At the ML-r2SCAN level, orthorhombic Ca₈FeGe₁₆Ru₃Rh₄ in Amm2, orthorhombic shows an elastic constant (C11) of 151 GPa.

According to ML-r2SCAN, LiYSnSeTe2 in Cmcm has an elastic constant (C11) of 78 GPa.

At the ML-r²SCAN+rVV10 level, rhombohedral manganese antimony telluride in R3̄m, rhombohedral shows an elastic constant (C11) of 78 GPa.

According to ML-r2SCAN, tetragonal Pd₃TiBi₄ in P4/mmm, tetragonal has an elastic constant (C11) of 113 GPa.